Estimates for ideal, clean interfaces

R3m NiS(11-20) on Pm-3m Cu3Au(100)
functional: ML-predicted r2SCAN+rVV10
work per unit area to separate the interface into two free surfaces: 2.2 J/m²

BP(110) (F-43m) covered by YH2(111) (Fm-3m)
functional: ML-predicted r2SCAN+rVV10
remark: this method failed a lab check: work of separation
work per unit area to separate the interface into two free surfaces: 1.9 J/m²

LaCu2(10-11) (P6/mmm) covered by Ti(0001) (P63/mmc)
functional: ML-predicted r2SCAN+rVV10
work per unit area to separate the interface into two free surfaces: 2.9 J/m²

Pnma ZrGe(010) on P4/mmm CuAu(101)
functional: ML-predicted r2SCAN+rVV10
work per unit area to separate the interface into two free surfaces: 2.5 J/m²

SrO(100) (Fm-3m) covered by TiAl3(001) (I4/mmm)
functional: ML-predicted r2SCAN+rVV10
remark: this method failed a lab check: work of separation
work per unit area to separate the interface into two free surfaces: 1.5 J/m²

Ta5N6(10-10) (P63/mcm) covered by TaN(10-11) (P-62m)
functional: ML-predicted r2SCAN+rVV10
work per unit area to separate the interface into two free surfaces: 3.9 J/m²

Cu(111) (Fm-3m) covered by FePd(101) (P4/mmm)
functional: ML-predicted r2SCAN+rVV10
work per unit area to separate the interface into two free surfaces: 3.3 J/m²

P42/mnm IrO2(100) on R-3m KErS2(0001)
functional: ML-predicted r2SCAN+rVV10
remark: this method failed a lab check: work of separation
work per unit area to separate the interface into two free surfaces: 0.6 J/m²

In(110) (I4/mmm) covered by TiC(100) (Fm-3m)
functional: ML-predicted r2SCAN+rVV10
work per unit area to separate the interface into two free surfaces: 1.2 J/m²

As(0001) (R-3m) covered by TaRu(110) (P4/mmm)
functional: ML-predicted r2SCAN+rVV10
work per unit area to separate the interface into two free surfaces: 2.3 J/m²

GaS(0001) (P63/mmc) covered by KF(100) (Fm-3m)
functional: ML-predicted r2SCAN+rVV10
work per unit area to separate the interface into two free surfaces: 0.2 J/m²

SrSn(010) (Cmcm) covered by TaSb2(10-1) (C2/m)
functional: ML-predicted r2SCAN+rVV10
work per unit area to separate the interface into two free surfaces: 1 J/m²

Fd-3m ZnAl2O4(100) on F-43m GaAs(100)
functional: ML-predicted r2SCAN+rVV10
work per unit area to separate the interface into two free surfaces: 2.2 J/m²

Ba2ZnN2(110) (I4/mmm) covered by Co2MnAl(111) (Fm-3m)
functional: ML-predicted r2SCAN+rVV10
remark: this method failed a lab check: work of separation
work per unit area to separate the interface into two free surfaces: 2.5 J/m²

Mo(110) (Im-3m) covered by YSi2(103) (I41/amd)
functional: ML-predicted r2SCAN+rVV10
work per unit area to separate the interface into two free surfaces: 3.6 J/m²

Ti2O3(11-20) (R-3c) covered by Ni(111) (Fm-3m)
functional: ML-predicted r2SCAN+rVV10
work per unit area to separate the interface into two free surfaces: 2.5 J/m²

Al(111) (Fm-3m) covered by Nb2GaC(0001) (P63/mmc)
functional: ML-predicted r2SCAN+rVV10
work per unit area to separate the interface into two free surfaces: 3.8 J/m²

Pb(111)/B-terminated ReB2(0001)
functional: ML-predicted r2SCAN+rVV10
remark: this method has passed no lab check, and failed one on pairs that react
reversible work per unit area to separate the interface into two free surfaces: 1 J/m²

Fddd TiGe2(001) on Im-3m Li(111)
functional: ML-predicted r2SCAN+rVV10
work per unit area to separate the interface into two free surfaces: 1.8 J/m²

NbGe2(10-10) (P6222) covered by NiAl(110) (Pm-3m)
functional: ML-predicted r2SCAN+rVV10
work per unit area to separate the interface into two free surfaces: 2.5 J/m²

Mg2Si(110) (Fm-3m) covered by InBi(001) (P4/nmm)
functional: ML-predicted r2SCAN+rVV10
remark: this method failed a lab check: work of separation
work per unit area to separate the interface into two free surfaces: 0.6 J/m²

SrSb2O6(10-11) (P-31m) covered by TiO2(101) (P42/mnm)
functional: ML-predicted r2SCAN+rVV10
work per unit area to separate the interface into two free surfaces: 1.3 J/m²

BaSe(100) (Fm-3m) covered by NaI(100) (Fm-3m)
functional: ML-predicted r2SCAN+rVV10
work per unit area to separate the interface into two free surfaces: 0.5 J/m²

FePt(101) (P4/mmm) covered by NbP(001) (I41md)
functional: ML-predicted r2SCAN+rVV10
work per unit area to separate the interface into two free surfaces: 4.4 J/m²

Pt(111) (Fm-3m) covered by TiSe(10-10) (P63/mmc)
functional: ML-predicted r2SCAN+rVV10
work per unit area to separate the interface into two free surfaces: 2.9 J/m²

YMg(100) (Pm-3m) covered by Mo2N(001) (I41/amd)
functional: ML-predicted r2SCAN+rVV10
work per unit area to separate the interface into two free surfaces: 2.7 J/m²

R-3m Bi2Te3(0001) on F-43m AlP(100)
functional: ML-predicted r2SCAN+rVV10
work per unit area to separate the interface into two free surfaces: 0.4 J/m²

HoTl(100) (Pm-3m) covered by ZrGe(010) (Pnma)
functional: ML-predicted r2SCAN+rVV10
work per unit area to separate the interface into two free surfaces: 2.7 J/m²

Ca3VN3(010) (Cmcm) covered by Se(10-10) (P3121)
functional: ML-predicted r2SCAN+rVV10
work per unit area to separate the interface into two free surfaces: 0.8 J/m²

Pbcn W2C(010) on Pm-3m LaZn(110)
functional: ML-predicted r2SCAN+rVV10
work per unit area to separate the interface into two free surfaces: 3.6 J/m²

Mo2N(001) (I41/amd) covered by YPo(100) (Fm-3m)
functional: ML-predicted r2SCAN+rVV10
work per unit area to separate the interface into two free surfaces: 1.5 J/m²

PrHg(111) (Pm-3m) covered by LuMg(110) (Pm-3m)
functional: ML-predicted r2SCAN+rVV10
work per unit area to separate the interface into two free surfaces: 1.9 J/m²